Estimates, from a fitted model

ML-estimated band gap E_g [eV]
Sr3S3ClO8, 5.40
Gd₃ReSiO₁₀, 2.74
Ho3Si4.8C1.2N11, 4.27
Zn₀.₉Cu₀.₁Rh₂O₄, 1.94
Eu₄S₃O₄, 1.77
Lu₀.₉₆Eu₀.₀₄NbS₄, 1.78
RbHfSe₆, 1.50
Ga0.9Al0.1P, 2.28
Sb₂SeO₂, 1.48
BaLiLa₅O₉, 4.89
R3m AsP₀.₈Sb₀.₂, 0.81
Te₁₀GeIn₆, 0.91
RbWO₄·3H₂O, 4.61
Bi₂Se₀.₉S₂.₁, 0.62
FeSiGeTe₄, 0.61
Al₂Ag₂Bi₂Br₈O₃, 2.58